Estimated by a model fitted to DFT

Formula, Method, Remark, Work of separation [J/m²]
Ru7B3(11-20)/Te3SeO8(001) interface, ML-predicted r2SCAN+rVV10, this method failed a lab check: work of separation, 1.56
P-6m2 MoC(10-10) on P4/nmm PrSF(001), ML-predicted r2SCAN+rVV10, this method failed a lab check: work of separation, 1.53
Y2C(0001)/ZnO(10-10) interface, ML-predicted r2SCAN+rVV10, this method failed a lab check: work of separation, 3.1
AcH2(111)/RbH(100) interface, ML-predicted r2SCAN+rVV10, this method failed a lab check: work of separation, 0.34
Pt2Ge3(100)/TbVO4(110) interface, ML-predicted r2SCAN+rVV10, this method failed a lab check: work of separation, 1.04
ZnTiO3(10−14) with an Os(0001) overlayer, ML-predicted r2SCAN+rVV10, this method failed a lab check: a work of adhesion's change between two substrates, 1.78
CuGaO2(01-12)/Ca3SnO(110) interface, ML-predicted r2SCAN+rVV10, -, 1.09
F-43m BAs(111)A on R-3m MgAl2Se4(0001), ML-predicted r2SCAN+rVV10, -, 0.27
Fm-3m CoSi2(110) on Fdd2 Sr3P4(100), ML-predicted r2SCAN+rVV10, this method failed a lab check: work of separation, 1.61
Ta2N(10-10)/AgYTe2(001) interface, ML-predicted r2SCAN+rVV10, this method failed a lab check: work of separation, 1.77
Ti5Se4(100)/DyH2(111) interface, ML-predicted r2SCAN+rVV10, -, 1.06
Cu3NbS4(110)/Bi2SiO5(110) interface, ML-predicted r2SCAN+rVV10, -, 0.99